YSO4 in No. 15, temperature: 300 K | ML-r2SCAN+U | kL (no isotope scattering): 4.4 W/m·K
LiCuTa2O6 in No. 146, temperature: 300 | ML-r2SCAN | direction-averaged phonon thermal conductivity of the isotopically pure crystal at 300 K from the Boltzmann transport equation with r2SCAN: 2.88 W/m·K
Ag2ZrTe2Se in No. 12 | ML-r2SCAN | direction-averaged phonon thermal conductivity of the isotopically pure crystal at 300 K from the Boltzmann transport equation with r2SCAN: 0.90 W/m·K
Am2SnO5 in No. 15, temperature: 300 K | ML-r2SCAN | kL (no isotope scattering): 3.01 W/m·K
Be2InAsN4 in No. 7, temperature: 300 | ML-r2SCAN | direction-averaged phonon thermal conductivity of the isotopically pure crystal at 300 K from the Boltzmann transport equation with r2SCAN: 25.3 W/m·K
MgBa3S4 in No. 121, temperature: 300 | ML-r2SCAN | direction-averaged phonon thermal conductivity of the isotopically pure crystal at 300 K from the Boltzmann transport equation with r2SCAN: 2.33 W/m·K
YBiHgO4 in No. 59 | ML-r2SCAN+rVV10 | direction-averaged phonon thermal conductivity of the isotopically pure crystal at 300 K from the Boltzmann transport equation with r2SCAN: 4.1 W/m·K
Al4Mo9WAuO24 in No. 2 | ML-r2SCAN+rVV10 | direction-averaged phonon thermal conductivity of the isotopically pure crystal at 300 K from the Boltzmann transport equation with r2SCAN: 9.7 W/m·K